About these data: all values are estimated by a machine-learned model of the named method and are neither calculated nor measured. Some random noise has been added.

Applied to an As–vacancy defect pair (As_Cd–V_Te) in cubic cadmium(II) telluride, ML-HSE gives the E_bind (neutral pair from neutral constituents, energy released on pairing) as about 1.39 eV.
With the ML-HSE functional, the Eb for neutral defects (positive means attraction) for a pair made of selenium at the carbon position and hafnium at the silicon position in 4H-SiC works out to 0.1 eV.
Using ML-HSE, we find that the binding energy (positive if they attract) (between neutral defects) for the V_O–Li_i pair in rhombohedral AlLaO3 (#167) is 0.8 eV.
Our ML-HSE estimate of the E_bind for neutral defects (positive if bound) for the Bi(Sb)–Se(Sb) complex in zinc blende gallium(III) antimonide is 0.4 eV.
Checked the ML-HSE binding energy (positive if they attract) (between neutral defects) for the O–Pd complex (O(S)–Pd(Mo)) in 2H-molybdenum disulfide and got about 0.2 eV.
The ML-HSE functional places the binding energy (positive if they attract) (between neutral defects) for the (Sr_Ti + H_O) complex in anatase (titania) at about 1.77 eV.
According to ML-HSE, the complex binding energy for neutral defects (isolated defects minus complex) for the copper–palladium complex (Cu_i–Pd_i) in alpha-alumina (R-3c, no. 167) equals 1.0 eV.
Entry for a vacancy–Ru defect pair (V_{Al}–Ru_{Al}) in θ-Al₂O₃: ML-HSE pairing energy for neutral pair from neutral constituents (isolated defects minus complex) = 2.9 eV.
Our ML-HSE estimate of the E_bind (isolated defects minus complex) for neutral defects for C on La's site next to Mg on La's site in hexagonal La2O3 (P-3m1) is about 2.2 eV.
